Properties predicted by machine learning for possibly hypothetical materials:

ML-r²SCAN with hybrid band edges run on amorphous BeO on Ge7Sn (remark: a learned potential made the glass; this method failed a lab check) finished: CBO (BeO − Ge7Sn) = 4.45 eV
ML-r²SCAN run on monoclinic K2BaHfW2O9 (C2), neutral O vacancy, oxygen-rich environment finished: defect formation enthalpy ΔH_f = 6.35 eV
an ML model of the study of adsorption in HSE06+D4 (starting from r²SCAN's structures) run on ZrIn4Ga3Sn2Pd11 (Cmcm), (110) surface finished: HSE06-D4 adsorption energy of H2O = -0.70 eV
ML-r²SCAN+rVV10 run on orthorhombic CaMgF4 (Cmc21), (010) surface finished: E_vac − E_VBM = 8.81 eV
ML-r²SCAN+rVV10 run on Pb3Sb2Po2S4 (R-3m) finished: electron effective mass m* = 0.154 m_0
ML-r²SCAN run on VPt8Au2 (C2/m) finished: plasma frequency = 3.17 eV
ML-r²SCAN run on triclinic U2CdPN2F3 (P-1) finished: ion-clamped dielectric constant (r²SCAN) = 8.1
ML-r²SCAN run on TiNiGa on InGaP2(001) finished: interfacial energy per unit area (γ_int) = 0.32 J/m²
ML-r²SCAN with hybrid band edges run on a-CuO/4H-SiC insulator-semiconductor interface (remark: a learned potential made the glass; this method failed a lab check) finished: CBO (CuO − 4H-SiC) = -0.30 eV
ML-r²SCAN run on film of MgTc on a-SiO2 (remark: a learned potential made the glass; this method failed a lab check) finished: effective work function = 3.32 eV
ML-HSE06 run on tetragonal gallium monoarsenide (P42/mnm), (301) surface, from the bulk band edges finished: E_vac − E_VBM = 5.23 eV
ML-r²SCAN+rVV10 run on TiC(100)/1L PbI2 finished: work per unit area to rigidly separate the interface = 0.28 J/m²
ML-r²SCAN+rVV10 run on tetragonal Cd3NiSe4 (I-42m) (remark: without LO-TO splitting) finished: highest Γ-point phonon frequency = 221 1/cm
ML-HSE06 run on orthorhombic potassium trifluoroferrate(II) (Cmmm) finished: ε_∞ = 2.23
ML-HSE06 run on tetragonal Li3TaSe4 (I-42m) finished: ε_∞ = 4.22
ML-HSE06 run on monoclinic Sb6Mo3PW2O24 (C2/m) finished: ε_s = 30.4
ML-r²SCAN+rVV10 run on trigonal Sr4GaBi4F25 (P-31m) finished: hole effective mass = 5.5 m_0
ML-r²SCAN+rVV10 run on a-Hf-Nb-O-N (cation ratio Hf:Nb = 84:16, N/(N+O) = 0.25) (remark: a learned potential made the glass) finished: density ρ = 9.08 g/cm³
ML-r²SCAN run on CaMn2P2 (P-3m1) finished: bulk elastic modulus = 65 GPa
ML-r²SCAN+rVV10 run on a-Ge0.45Al0.41Si0.1Ga0.04Ox (remark: a learned potential made the glass) finished: elastic modulus = 87 GPa
ML-r²SCAN run on triclinic Cs2LaNdSe4 (P-1) finished: Tr(κ_L)/3 of the isotopically pure material at room temperature (BTE, r2SCAN functional) = 1.45 W/(m K)
ML-PBEsol+U run on triclinic AuGaZrO4 (P1) finished: ε_s = 16.1
ML-HSE06 + SOC run on In0.3125Ga0.6875Sb/In0.5625Al0.4375As on GaSb(001) (remark: this method failed a lab check) finished: VBO (In0.3125Ga0.6875Sb − In0.5625Al0.4375As) = 0.79 eV
ML-r²SCAN+rVV10 run on 2L-ZrTe2I2 (remark: this method failed a lab check) finished: separation work = 0.231 J/m²
ML-r²SCAN run on a-Y-Ta-Si-O-N (cation ratio Y:Ta:Si = 62:19:19, N/(N+O) = 0.11) (remark: a learned potential made the glass) finished: energy of formation = -3.22 eV/atom
ML-r²SCAN+rVV10 run on monoclinic CaKCO3·K2O (P21/c) finished: hole effective mass = 10.7 m_0
ML-r²SCAN+rVV10 run on Au(001)/Mo-terminated Mo2B(001) interface (remark: this method failed a lab check) finished: work of interfacial separation per unit area = 3.93 J/m²
ML-r²SCAN+rVV10 run on tetragonal Rb2HgO2(001)/cubic Si(100), coincidence cell 2 (remark: this method failed a lab check) finished: interface separation energy = 0.37 J/m²
ML-r²SCAN run on orthorhombic Cd2ZnS3 (Imm2), 300 K finished: lattice thermal conductivity κ_pure of isotopically pure material = 10.7 W/(m K)
an ML model of the study of adsorption in HSE06+D4 (starting from r²SCAN's structures) run on tetragonal copper aluminium disulphide (I-42d), (102) surface finished: HSE06-D4 adsorption energy of CO = -0.71 eV
an ML model of the study of adsorption in HSE06+D4 (starting from r²SCAN+rVV10's structures) run on cubic ordered Hf0.5Ti0.5Rh (Fm-3m), (110) surface finished: ΔE_ads of S (HSE06-D4) = -3.08 eV
ML-r²SCAN with HSE06 band edges run on CuGa2 on GaP(001) (remark: this method failed a lab check) finished: Schottky barrier to the conduction band = 1.31 eV